Calculated results with some random noise added

- bixbyite In2O3, C atom occupying an O site paired with Hf on the In site: approximate HSE06 (remark: C_O–Hf_In(+7) may not be converged; C_O(+6) may not be converged) fixed-charge binding energy (q = +7) -2.35 eV
- AlAs (space group F-43m), interstitially diffusing Au in charge state +1, zinc-blende: approximate r2SCAN hopping barrier for long-range diffusion (in all three dimensions) 0.41 eV
- hafnon, HfSiO4, P substituting for Si next to P replacing a Si atom: approximate HSE06 neutral complex dissociation energy 2.34 eV
- diamond-cubic Ge, interstitial oxygen paired with interstitial oxygen: approximate HSE06 pair binding energy (O_i(0) + O_i(0) → O_i–O_i(0)) 0.76 eV
- beta-Si3N4 (space group P63/m), 1NN complex of the H_i defect with Mg on the Si sublattice: approximate HSE06 binding energy (Fermi level at the conduction band's bottom) -0.95 eV
- monoclinic ZrO2 (space group P21/c), nearest-neighbour configuration of the C-on-O substitution and one Al atom in place of a host Zr atom: approximate HSE06 +2/+1 thermodynamic level (from VBM) 3.46 eV
- zinc-blende GaAs (space group F-43m), Ga_As-Si_As complex: approximate HSE06 complex binding energy for total charge -1 0.23 eV
- monoclinic HfO2, complex of Sr at a Hf site and Zr at a Hf site: approximate HSE06 (remark: the host may rearrange around Sr_Hf(0)) binding energy for Sr_Hf(0) + Zr_Hf(0) → Sr_Hf–Zr_Hf(0) -0.42 eV
- wurtzite AlN, Si on Al's site next to a vacancy of N: approximate HSE06 (0/-1) level measured from the valence band maximum 5.32 eV
- β-Ga2O3, Sn on the Ga sublattice with the S_O substitutional defect as its nearest neighbour: approximate HSE06 +3/+1 ionization level above the VBM 1.01 eV
- θ-Al2O3, F atom occupying an O site paired with a missing Al atom: approximate HSE06 location of ε(0/-1) above the valence band edge 1.25 eV
- InGaAs2 (space group P-4m2), migration of interstitial beryllium, ordered zinc-blende, charge +2: approximate HSE06 diffusion barrier (within the (0 0 1) plane) 0.77 eV
- cubic Sc2O3 (space group Ia-3), N_O substitution: approximate HSE06 energy of the +2/0 transition above the valence band top 1.57 eV
- 4H-SiC (space group P63mc), Ti at a Si site next to interstitial H: approximate HSE06 reaction energy gain for Ti_Si(0) + H_i(-1) → Ti_Si–H_i(-1) 1.07 eV
- wurtzite GaN, Be in place of one Ga atom paired with Mn at a Ga site: approximate HSE06 transition level above valence band (0/-1) 1.74 eV
- cuprite Cu2O, Mg at a site normally held by Cu and one Mg atom in place of a host Cu atom side by side: approximate HSE06 (remark: the host may rearrange around Mg_Cu–Mg_Cu(0)) thermodynamic +2/0 level above the valence band 0.57 eV